# Learned estimates of DFT results for materials that may not exist

* film of hafnium(10-11) on magnesium stannide (110): ML-r²SCAN+rVV10 (remark: this method failed a lab check) ideal work of separation (W<sub>sep</sub>) 2.2 J m⁻²
* film of beryllium(0001) on indium antimonide (110): ML-r²SCAN+rVV10 (remark: this method failed a lab check) ideal work of separation (W<sub>sep</sub>) 1.0 J m⁻²
* film of PtTe(0001) on hafnium triselenide (001): ML-r²SCAN+rVV10 (remark: this method failed a lab check) ideal work of separation (W<sub>sep</sub>) 0.3 J m⁻²
* film of rhodium monotelluride (10-10) on sodium tetrafluoroaluminate (010): ML-r²SCAN+rVV10 (remark: this method failed a lab check) ideal work of separation (W<sub>sep</sub>) 0.2 J m⁻²
* film of distrontium germanide (001) on antimony telluride (0001): ML-r²SCAN+rVV10 (remark: this method failed a lab check) ideal work of separation (W<sub>sep</sub>) 0.9 J m⁻²
* film of radium(111) on calcium selenide (100): ML-r²SCAN+rVV10 (remark: this method failed a lab check) ideal work of separation (W<sub>sep</sub>) 0.4 J m⁻²
* film of rubidium chloride (100) on germanium selenide (100): ML-r²SCAN+rVV10 (remark: this method failed a lab check) ideal work of separation (W<sub>sep</sub>) 0.2 J m⁻²
* Fm-3m Co2FeGa(111) on F-43m CuBr(100): ML-r²SCAN+rVV10 (remark: this method failed a lab check) ideal work of separation (W<sub>sep</sub>) 1.9 J m⁻²
* film of platinum(111) on Ba<sub>2</sub>ZnN<sub>2</sub>(101): ML-r²SCAN+rVV10 (remark: this method failed a lab check) ideal work of separation (W<sub>sep</sub>) 1.5 J m⁻²
* I-42d ZnSiAs2(100) on I-42m Cu2ZnGeS4(001): ML-r²SCAN+rVV10 (remark: this method failed a lab check) ideal work of separation (W<sub>sep</sub>) 0.6 J m⁻²
* film of potassium cuprate(III) (010) on titanium nitride (100): ML-r²SCAN+rVV10 (remark: this method failed a lab check) ideal work of separation (W<sub>sep</sub>) 0.5 J m⁻²
* Pm-3m AuZn(110) on F-43m ErAuSn(100): ML-r²SCAN+rVV10 (remark: this method failed a lab check) ideal work of separation (W<sub>sep</sub>) 2.0 J m⁻²
* film of zinc telluride (100) on gadolinium pyrosilicate (110) (Fd-3m): ML-r²SCAN+rVV10 (remark: this method failed a lab check) ideal work of separation (W<sub>sep</sub>) 0.6 J m⁻²
* film of nickel monoaluminide (110) on zinc monoarsenide (010): ML-r²SCAN+rVV10 (remark: this method failed a lab check) ideal work of separation (W<sub>sep</sub>) 1.5 J m⁻²
* film of molybdenum monocarbide (10-10) on tungsten disulfide (0001): ML-r²SCAN+rVV10 (remark: this method failed a lab check) ideal work of separation (W<sub>sep</sub>) 0.4 J m⁻²
* film of vanadium diboride (10-11) on rubidium bromide (110): ML-r²SCAN+rVV10 (remark: this method failed a lab check) ideal work of separation (W<sub>sep</sub>) 0.4 J m⁻²
* film of triiron aluminide (110) on CuBSe<sub>2</sub>(101): ML-r²SCAN+rVV10 (remark: this method failed a lab check) ideal work of separation (W<sub>sep</sub>) 2.0 J m⁻²
* I4/mcm Ta2Ni(110) on P42/mnm RuO2(101): ML-r²SCAN+rVV10 (remark: this method failed a lab check) ideal work of separation (W<sub>sep</sub>) 5.7 J m⁻²
* film of LaRu<sub>2</sub>(111) on holmium oxide (100): ML-r²SCAN+rVV10 (remark: this method failed a lab check) ideal work of separation (W<sub>sep</sub>) 2.2 J m⁻²
* film of copper germanium sulfide (010) on silver sulfate (001): ML-r²SCAN+rVV10 (remark: this method failed a lab check) ideal work of separation (W<sub>sep</sub>) 0.8 J m⁻²
* film of lithium chloride (100) on yttrium phosphate (100): ML-r²SCAN+rVV10 (remark: this method failed a lab check) ideal work of separation (W<sub>sep</sub>) 0.6 J m⁻²
* film of ZrRh<sub>3</sub>(100) on cubic germanium telluride (111): ML-r²SCAN+rVV10 (remark: this method failed a lab check) ideal work of separation (W<sub>sep</sub>) 3.1 J m⁻²
* film of Cu<sub>3</sub>VS<sub>4</sub>(110) on tantalum oxynitride (100): ML-r²SCAN+rVV10 (remark: this method failed a lab check) ideal work of separation (W<sub>sep</sub>) 0.8 J m⁻²
* film of Hf<sub>2</sub>Ge(112) on copper(100), lattice match 3: ML-r²SCAN+rVV10 (remark: this method failed a lab check) ideal work of separation (W<sub>sep</sub>) 3.3 J m⁻²
* Cmcm CaSO4(100) on I4/mmm Bi2O2Te(103): ML-r²SCAN+rVV10 (remark: this method failed a lab check) ideal work of separation (W<sub>sep</sub>) 0.4 J m⁻²
* film of cubic gallium nitride (110) on Co<sub>2</sub>Al<sub>9</sub>(001): ML-r²SCAN+rVV10 (remark: this method failed a lab check) ideal work of separation (W<sub>sep</sub>) 2.7 J m⁻²
* film of Ba<sub>2</sub>NF(10-14) on calcium sulfide (100): ML-r²SCAN+rVV10 (remark: this method failed a lab check) ideal work of separation (W<sub>sep</sub>) 0.8 J m⁻²
* film of magnesium ditelluride (100) on titanium monosilicide (210), lattice match 4: ML-r²SCAN+rVV10 (remark: this method failed a lab check) ideal work of separation (W<sub>sep</sub>) 1.0 J m⁻²
* film of Pd<sub>3</sub>Sn(100) on KNdS<sub>2</sub>(10-14): ML-r²SCAN+rVV10 (remark: this method failed a lab check) ideal work of separation (W<sub>sep</sub>) 1.4 J m⁻²
* film of LaMg<sub>2</sub>(100) on Ga<sub>2</sub>AsP(100) [zincblende (110)]: ML-r²SCAN+rVV10 (remark: this method failed a lab check) ideal work of separation (W<sub>sep</sub>) 1.9 J m⁻²
* film of sodium lutetium sulfide (0001) on Na<sub>3</sub>OCl(100): ML-r²SCAN+rVV10 (remark: this method failed a lab check) ideal work of separation (W<sub>sep</sub>) 0.8 J m⁻²
* film of RbHoO<sub>2</sub>(10-14) on silver gallium sulfide (110): ML-r²SCAN+rVV10 (remark: this method failed a lab check) ideal work of separation (W<sub>sep</sub>) 0.8 J m⁻²